Values estimated by a neural network for real and hypothetical materials (not calculations).

Formula  Method  Remark  Work of separation W$_{sep}$ [J m⁻²]
KCl(110) (rock salt structure)–Au(001) interface  ML-r²SCAN+rVV10  this method failed a lab check  0.45